Machine-learning estimates for possibly hypothetical materials:

| compound | symmetry | case | functional | remark | result |
|---|---|---|---|---|---|
| Ba3TiS5 | I4/mcm | Ga on Ti's site, in the growth that favours it most | ML-r²SCAN+rVV10 with HSE06 band edges | further charges may be stable | formation energy with the Fermi level at midgap -0.24 eV |
| amorphous Fe59B21Co20 | - | - | ML-r2SCAN meta-GGA | a learned potential made the glass | formation energy relative to the pure elements 0.01 eV atom⁻¹ |
| Cu3Au(110) (Pm-3m) on FeAs2(101) (Pnnm) | - | - | ML-r²SCAN+rVV10 with HSE06 band edges | this method failed a lab check | n-type Schottky barrier height 0.76 eV |
| Ca4SrN4 | P-1, #2 | - | ML-r2SCAN meta-GGA | - | formation energy per atom -0.83 eV atom⁻¹ |
| Pd2CdAlAs | Fm-3m, #225 | - | ML-r2SCAN meta-GGA | - | estimated bandgap 0.00 eV |
| Li2MgSiO4 (lithium magnesium orthosilicate) | Pc, #7 | (011)-oriented surface | ML-r2SCAN meta-GGA | - | surface energy 1.09 J m-2 |
| Sm2O2(O2) | C2/m | - | ML-r²SCAN, quasi-harmonic to first order | - | r²SCAN orientation-averaged coefficient of linear thermal expansion at 300 K 7.0 ×10⁻⁶ K⁻¹ |
| ZnS1−xTex (x = 0.0625)/Hg0.3125Cd0.0625Mg0.625S (substrate: In0.5Al0.5As(001)) | - | - | ML-HSE06+SOC | this method failed a lab check | valence band offset E_v(ZnS0.9375Te0.0625) − E_v(Hg0.3125Cd0.0625Mg0.625S) 0.74 eV |
| Bi(0001) in contact with C49-structured ZrSi2(001) | - | - | ML-r²SCAN+rVV10 | this method failed a lab check | separation work 0.77 J m-2 |
| HfGa3 on Ga2AsP(110) | - | - | ML-r²SCAN with HSE06 band edges | this method failed a lab check | n-type Schottky barrier height 1.04 eV |
| Y2TeSeS | C2/m | - | ML-r²SCAN+rVV10 | - | formation energy per atom -2.08 eV atom⁻¹ |
| BaTlIn2SbF12 | Cc, #9 | - | ML-r²SCAN+rVV10 | - | estimated bandgap 3.78 eV |